Na₂Be₃Zn₂I₁₂ (room temperature) — ML-estimated index of refraction: 1.92
Subject: K₂CuH₄Br₄O₂ ML-estimated refractive index
Hi, the value is 1.72.